According to ML-r²SCAN, La2Tb4TiCu8 (space group P21) has an abs. cross section per particle volume (small sphere in water, 400–700 nm) of 22.6 μm²/μm³.

According to ML-r²SCAN, the (1 1 0) surface plane of Cu2UPbSe4 (space group Pmn21) has a predicted band gap energy at the crystal face of 0.31 eV.

According to ML-r²SCAN, Sr3CoC4 (space group P-1) has a hyperbolic spectral bandwidth Δ(ħω) of 0.002 eV.

According to ML-r²SCAN, Ba3WY7 (space group P4/mbm) has a Poisson's ratio of 0.259.

According to ML-r2SCAN+rVV10 with HSE06 band edges, IrGe(001) (Pnma) on a TiO2(100) (P42/mnm) substrate (remark: this method failed a lab check) has an E_F − E_v at the interface of 2.90 eV.

At the ML-HSE level, Ca8Br7ClF8 (space group P21) shows a predicted minimum direct band gap of 6.40 eV.

According to ML-r²SCAN, Sr5Au5Zn2 (space group C2/m) has a CIELAB lightness L* of 80.5.

According to ML-r²SCAN, TaCu3Al2 (space group P4/mmm) has a ρ·λ of 10.7 ×10⁻¹⁶ Ω m².

According to ML-r²SCAN, ZrAgAl (space group Imma) has an optical reflectivity R at 550 nm of 51.7 %.

According to ML-r2SCAN+U shifted to the HSE06 gap, Zr2Mn10Si3O20 (space group Fddd) has a direct optical absorption onset E_onset at 10 μm⁻¹ of 5.03 eV.

According to ML-r²SCAN, MgBe31Zn2B2Te5O32 (space group P-1) (evaluated at temperature T = 300 K) has a percentage of κ_lat carried by phonon coherences of 4.3.

According to ML-r²SCAN, Hf6Ga2C (space group P21/c) has a largest principal value of ω_p of 2.44 eV.